# Values estimated by a neural network for possibly hypothetical materials

formula	symmetry	case	method	remark	result
NbFeSe₄	Cm, no. 8	-	ML-r2SCAN+rVV10	-	hydrostatic bulk modulus 30 GPa
Cu₆PtPd₅	Cmmm, no. 65	-	ML-DFT-r2SCAN	-	mean interband ε2 from 800 to 2500 nm 28.3
PbAsS₃	R3̄, no. 148	point defect Br_S	ML-DFT-HSE06	further charges may be stable	transition level below conduction band (0/-1) 0.69 eV
Ba2IrCuAg6	Fm-3m	-	ML-DFT-r2SCAN	-	daylight through a 10 nm film 29.8 %
Sn₄GaZnK₂	P2₁2₁2₁, no. 19	-	ML-r2SCAN+rVV10	-	Young's modulus 54 GPa
C₁₂H₁₄Br₂N₂O₄Zn	P1̄, no. 2	(100) surface	ML-r2SCAN+rVV10	-	filled surface states above valence top 0.193 eV
AlAs₁₂H₆Ir₃Ru₂	Cc, no. 9	-	ML-r2SCAN + SOC	-	valence spin splitting 27.20 meV
In₃RhY₄	P4/mmm, no. 123	-	ML-DFT-r2SCAN	-	transverse sound speed 2.05 km/s